ML-r2SCAN gives amorphous Ta72Si15Ge13 oxide (remark: a learned potential made the glass) a static dielectric constant ε_0 of 13.5.

ML-r2SCAN predicts that ZnO (0001) contacted by NbC has an interfacial energy γ of -1.58 J m-2.

ML-r2SCAN+rVV10 gives BiSc3O6 (R-3) a hole eff. mass of 2.18 m_e.

an ML model of a dielectric-dependent hybrid with spin–orbit coupling gives the SrZrxHf1−xO3 (x = 0.75)/PbZrO3 heterojunction on a (001) BaZrO3 substrate (remark: this method failed a lab check) a conduction band offset of PbZrO3 with respect to SrZr0.75Hf0.25O3 of -1.28 eV.

ML-r2SCAN predicts that SrAcSi7Ir11 (C2/m) has a formation enthalpy of -0.82 eV/atom.

ML-r2SCAN predicts that Ca(C5H3O2N2)(N3) (P21/c) has a high-frequency dielectric constant ε_∞ (r2SCAN) of 2.94.

ML-r2SCAN gives SrY2MgO5 (Immm) (remark: without LO-TO splitting) a maximum zone-center phonon frequency (no LO-TO splitting) of 750 1/cm.

ML-r2SCAN predicts that Li3Ag6Al (P21/m) has a predicted E_gap of 0.00 eV.